Machine-learning estimates, not calculations

We ran surrogate r2SCAN+rVV10 on a film of Cmcm ScSi (010) on Fdd2 TiP$_{2}$S$_{6}$ (100) (remark: this method failed a lab check: work of separation) and found that its work of separation is 1.35 J/m².